Calculated results with some random noise added

According to approximate HSE06, the La_Hf–F_O complex in HfO4Si (I41/amd) has a pairing energy (E_F = E_v + E_g/2, isolated defects minus complex) of 0.69 eV.

At the approximate HSE06 level, the Sc_Si–Be_Si complex in 4H-CSi (remark: Be_Si–Sc_Si can rearrange into a lower defect) shows a pairing energy (n-type limit, E_F = E_c, isolated defects minus complex) of -0.65 eV.

At the approximate HSE06 level, the Sr_Hf–Sc_Hf complex in polar orthorhombic HfO2 (Pca21) (remark: the host may rearrange around Sc_Hf–Sr_Hf(+1); the host may rearrange around Sr_Hf(+1)) shows a pairing energy ((Sc_Hf-Sr_Hf)• from Sc_Hf× + Sr_Hf•, isolated defects minus complex) of 0.57 eV.

At the approximate HSE06 level, the V_As–V_Al complex in AlAs (remark: v_Al can rearrange into a lower defect) shows a pairing energy ((V_Al-V_As)•• from V_Al× + V_As••, isolated defects minus complex) of 2.41 eV.

According to approximate HSE06, the H_i–Mg_Ti complex in anatase O2Ti (I41/amd) has a pairing energy (E_F = E_v + E_g/2, isolated defects minus complex) of 0.43 eV.

According to approximate HSE06, the V_O–Zn_In complex in bixbyite In2O3 has a pairing energy ((Zn_In-V_O)• from Zn_In′ + V_O••, isolated defects minus complex) of 1.35 eV.

According to approximate HSE06, a vacancy of O next to interstitial H in HfZrO4 (Pc) (an ordered alloy) has a pairing energy ((V_O-H_i)′ from V_O× + H_i′, isolated defects minus complex) of 1.31 eV.

At the approximate HSE06 level, O on N's site next to Sc on Al's site in wurtzite AlN (P63mc) shows a pairing energy ((O_N-Sc_Al)× from O_N× + Sc_Al×, isolated defects minus complex) of 1.37 eV.

According to approximate HSE06, Pt on Si's site next to interstitial Na in diamond cubic Si (Fd-3m) has a pairing energy ((Pt_Si-Na_i)′ from Pt_Si′ + Na_i• + e⁻, isolated defects minus complex) of 1.17 eV.

At the approximate HSE06 level, the C_N–C_N complex in h-BN (P63/mmc) shows a pairing energy (neutral pair from neutral constituents, isolated defects minus complex) of -0.27 eV.

According to approximate HSE06, the Cu_i–Ga_Al complex in alpha-Al2O3 has a pairing energy ((Ga_Al-Cu_i)• from Ga_Al× + Cu_i•, isolated defects minus complex) of 0.09 eV.

According to approximate HSE06, As on Ge's site next to N on O's site in rutile GeO2 (P42/mnm) has a pairing energy ((As_Ge-N_O)• from As_Ge• + N_O×, isolated defects minus complex) of 0.47 eV.

At the approximate HSE06 level, the Hf_Al–F_O complex in rhombohedral AlLaO3 shows a pairing energy ((F_O-Hf_Al)•• from F_O• + Hf_Al•, isolated defects minus complex) of -0.69 eV.

At the approximate HSE06 level, the Ge_Si–C_Si complex in beta-N4Si3 shows a pairing energy ((C_Si-Ge_Si)× from C_Si× + Ge_Si×, isolated defects minus complex) of 0.05 eV.

According to approximate HSE06, P on Si's site next to interstitial H in alpha-quartz SiO2 (P3221) has a pairing energy ((P_Si-H_i)× from P_Si• + H_i′, isolated defects minus complex) of 2.04 eV.

At the approximate HSE06 level, the Sb_Si–As_Si complex in zincblende Si0.5Ge0.5 (F-43m) (chemically ordered alloy) shows a pairing energy (n-type limit, E_F = E_c, isolated defects minus complex) of 0.07 eV.

According to approximate HSE06, the V_In–W_In complex in GaInO4Zn (P2/m) (chemically ordered alloy) (remark: W_In(+3) may not be converged) has a pairing energy ((W_In-V_In)• from W_In••• + V_In′′, isolated defects minus complex) of 3.27 eV.

According to approximate HSE06, the V_Zn–S_O complex in OZn (remark: S_O–v_Zn can rearrange into a lower defect) has a pairing energy (neutral pair from neutral constituents, isolated defects minus complex) of 2.65 eV.

At the approximate HSE06 level, the Si_As–S_As complex in AsGa shows a pairing energy ((S_As-Si_As)× from S_As• + Si_As′, isolated defects minus complex) of 0.56 eV.

At the approximate HSE06 level, In on Ga's site next to In on Ga's site in wurtzite GaN (P63mc) shows a pairing energy ((In_Ga-In_Ga)× from In_Ga× + In_Ga×, isolated defects minus complex) of 0.08 eV.

According to approximate HSE06, La on Zr's site next to N on O's site in ZrSiO4 (I41/amd) has a pairing energy ((La_Zr-N_O)× from La_Zr′ + N_O•, isolated defects minus complex) of 0.54 eV.

At the approximate HSE06 level, Ge on Ga's site next to S on O's site in β-Ga2O3 (C2/m) shows a pairing energy ((Ge_Ga-S_O)••• from Ge_Ga• + S_O••, isolated defects minus complex) of -1.07 eV.

At the approximate HSE06 level, the N_O–Ge_Y complex in C-type O3Y2 shows a pairing energy ((Ge_Y-N_O)••• from Ge_Y• + N_O••, isolated defects minus complex) of 0.72 eV.